{"formula": "Bi2TeSI2", "sg": "Pm", "xc": "ML-r2SCAN+rVV10", "electron density-of-states effective mass [m0]": 0.46}
{"formula": "orthorhombic NaP4N7", "sg": "Pnma", "xc": "ML-DFT-r2SCAN", "averaged LO-phonon energy ELO [meV]": 97.2}
{"formula": "trigonal aluminum niobate", "sg": "P3_121", "xc": "ML-DFT-r2SCAN", "largest thin-film piezoelectric coefficient e31,f [C m⁻²]": 0.318}
{"formula": "CuHgSnS4", "sg": "Imma", "xc": "ML-DFT-r2SCAN", "DFT+SOC formation energy [eV/atom]": -0.30}